formula, method, remark, unrelaxed work of separation [J m⁻²]
HfSiO4 with a crystalline W3VN4 metal gate, ML-r2SCAN, a learned potential made the glass, 0.86
"HfO2 with a crystalline AlCr metal gate, with 7 interfacial O atoms per nm²", ML-r2SCAN, a learned potential made the glass, 2.91
NbTc on amorphous HfSiO4, ML-r2SCAN, a learned potential made the glass, 1.94
Al2O3 with a CaZr metal gate, ML-r2SCAN, a learned potential made the glass, 2.82
HfO2 with an AgPb metal gate, ML-r2SCAN, a learned potential made the glass, 0.25
Al2O3 with an Y3Nb metal gate, ML-r2SCAN, a learned potential made the glass, 3.91
Al2O3 with a crystalline Mo3ZrC4 metal gate, ML-r2SCAN, a learned potential made the glass, 1.15
HfO2 with a W3Cr metal gate, ML-r2SCAN, a learned potential made the glass, 2.97
"Al2O3 with a crystalline NbVC2 metal gate, with 7 interfacial O atoms per nm²", ML-r2SCAN, a learned potential made the glass, 2.00
HfSiO4 with a Bi3Ta metal gate, ML-r2SCAN, a learned potential made the glass, 0.14
Al2O3 with a NbRu metal gate, ML-r2SCAN, a learned potential made the glass, 2.43
"HfO2 with an IrZn metal gate, with 2 interfacial O atoms per nm²", ML-r2SCAN, a learned potential made the glass, 2.27
ZrO2 with a RuV metal gate, ML-r2SCAN, a learned potential made the glass, 2.99
crystalline PdZn on amorphous HfO2, ML-r2SCAN, a learned potential made the glass, 0.97
HfO2 with an Ag3Hf metal gate, ML-r2SCAN, a learned potential made the glass, 1.61
Al2O3 with a crystalline WYN2 metal gate, ML-r2SCAN, a learned potential made the glass, 1.85